Machine-learning estimates, not calculations

[ML-estimated r2SCAN+rVV10] TaNi3(010) on Pd3Sn(110): work of separation = 4.32 J/m²
[ML-estimated r2SCAN+rVV10] NbPd3(101) on FePt(001): work of separation = 5.11 J/m²